Properties predicted by machine learning (not calculations).

Compound  Space group  Functional  RMS Fermi velocity [×10⁵ m/s]
B7In  Fm-3m  ML-DFT-r2SCAN  7.9
Mg5Mn4Ir6Pt intermetallic  P21/m, No. 11  ML-DFT-r2SCAN  3.4
Sn3Au3Ga8 intermetallic  I4, No. 79  ML-DFT-r2SCAN  7.6
LaIr2In intermetallic  Fm-3m, No. 225  ML-DFT-r2SCAN  4.9
Ca12Mn6Ge2CN2  P4mm  ML-DFT-r2SCAN  2.1
Ca2MgSc6  P-3m1  ML-DFT-r2SCAN  2.0
CaY2Mg6  P6/mmm  ML-DFT-r2SCAN  5.0
NiRu15Si16 (nickel ruthenium silicide)  Fm-3m, No. 225  ML-DFT-r2SCAN  7.4
TbPt2Zn intermetallic  Pnma, No. 62  ML-DFT-r2SCAN  4.9
Ca3IrP3 (calcium iridium phosphide)  Cmcm, No. 63  ML-DFT-r2SCAN  3.3
Ca3GaS (calcium gallium sulfide)  Pm-3m, No. 221  ML-DFT-r2SCAN  4.2
Nb2ZnIn intermetallic  I4/mmm, No. 139  ML-DFT-r2SCAN  6.5
Y5PdSn2 intermetallic  I4/mcm, No. 140  ML-DFT-r2SCAN  2.3
Si5Ag2Sb  I4/mmm, No. 139  ML-DFT-r2SCAN  8
Y4Pt3Se9O  P42nm  ML-r2SCAN+rVV10  4.7
Sm3AgN (samarium silver nitride)  Pm-3m, No. 221  ML-DFT-r2SCAN  3.6
Ba3InGa8Sn8 intermetallic  C2/m, No. 12  ML-DFT-r2SCAN  7.3
ScAlFe2Ni2Pd2  P4/mmm, No. 123  ML-DFT-r2SCAN  4.0
Cu3Co intermetallic  Imm2, No. 44  ML-DFT-r2SCAN  6.1
Hf2MnCo6 intermetallic  C2/m, No. 12  ML-DFT-r2SCAN  2.5
Fe2Si3Ni3Sb  P4mm, No. 99  ML-DFT-r2SCAN  3.4
SrRhIn2Al2 intermetallic  Pmma, No. 51  ML-DFT-r2SCAN  7.0
ScTe2 (scandium telluride)  Cmce, No. 64  ML-r2SCAN+rVV10  7.3
Ca2Ir4Au3Sn intermetallic  P-4m2, No. 115  ML-DFT-r2SCAN  3.6